IrTe2–single-layer PdSe2 interface
functional: ML-r2SCAN+rVV10 with HSE06 band edges
remark: this method failed a lab check
n-type barrier height: 1.21 eV

AuIn2(111)–single-layer ZrSe2 interface
functional: ML-r2SCAN+rVV10 with HSE06 band edges
remark: this method failed a lab check
n-type barrier height: 0.24 eV

Al(111)–single-layer MoSSe (S side down) interface
functional: ML-r2SCAN+rVV10 with HSE06 band edges
remark: this method failed a lab check
n-type barrier height: 0.28 eV

VSe2–single-layer GaTe interface
functional: ML-r2SCAN+rVV10 with HSE06 band edges
remark: this method failed a lab check
n-type barrier height: 1.41 eV

IrO2(110)–single-layer GeS interface
functional: ML-r2SCAN+rVV10 with HSE06 band edges
remark: this method failed a lab check
n-type barrier height: 1.40 eV

W(111)–single-layer α-In2Se3 (octahedral In down) interface
functional: ML-r2SCAN+rVV10 with HSE06 band edges
remark: this method failed a lab check
n-type barrier height: -0.12 eV

monolayer PtTe2 on Ni(111)
functional: ML-r2SCAN+rVV10 with HSE06 band edges
remark: this method failed a lab check
n-type barrier height: 1.00 eV

V(110)–single-layer PdS2 interface
functional: ML-r2SCAN+rVV10 with HSE06 band edges
remark: this method failed a lab check
n-type barrier height: 1.26 eV